A fitted model's guesses for real and hypothetical materials

Mg2TiSn (space group P4/mmm) by ML-r2SCAN meta-GGA → estimated electronic band gap 0.00 eV
Sc3In on Ge(110) by ML-r2SCAN with HSE06 band edges (remark: this method failed a lab check) → Ec − EF at the interface 0.47 eV
Pt4Sb (space group Cmmm), (010) surface by ML-r2SCAN meta-GGA → WF 4.92 eV
Ba2LuInO5 (space group Ima2) by ML-r2SCAN meta-GGA → estimated electronic band gap 2.10 eV